ML-DFT-r2SCAN predicts that LiAcNpO5 (C2/c) has an electron effective mass of 5 m_e. ML-r²SCAN+rVV10 predicts that GaICl (No. 1) has an electron effective mass of 0.9 m_e. ML-DFT-r2SCAN predicts that K3AsS3Se (Cc) has an electron effective mass of 1.1 m_e. ML-r²SCAN+rVV10 gives In5AuTe8 (No. 5) an electron effective mass of 0.11 m_e.